Predictions of a model fitted to DFT

ML-DFT-r2SCAN gives the (0001) surface of ScRuSbO6 in P-31c (from the bulk band edges) a VBM depth below vacuum of 6.47 eV.

ML-r2SCAN+rVV10 predicts that C11H19BO4 in P1 has an effective hole mass of 9.5 m_e.

ML-r2SCAN+rVV10 with HSE06 band edges predicts that a S-on-As substitution in As2Se2O in C2/m (optimal growth conditions for forming the defect) (remark: further charges may be stable) has a formation energy for EF in the middle of the band gap of 0.95 eV.

ML-r2SCAN+rVV10 gives a-Al73Ge27 (remark: a learned potential made the glass) a mass per unit volume of 3.91 g cm⁻³.

ML-DFT-HSE06 predicts that Sn4Cu2CaSrO12 in P-3m1 has an electronic part of the relative permittivity (εel) of 3.93.

ML-DFT-r2SCAN predicts that Y3Si7GeB6Rh3 in P4/n (remark: without LO-TO splitting) has a maximum zone-center phonon frequency (no LO-TO splitting) of 788 cm⁻¹.

ML-DFT-r2SCAN gives TiSi7C9 in F-43m a bulk elastic modulus of 225 GPa.

an ML model of a dielectric-dependent hybrid with spin–orbit coupling gives β-Al0.75Ga1.25O3/β-Al1.5In0.25Ga0.25O3 on β-Al0.25Ga1.75O3(001) (remark: this method failed a lab check) a valence band offset (β-Al0.75Ga1.25O3 relative to β-Al1.5In0.25Ga0.25O3) of 0.23 eV.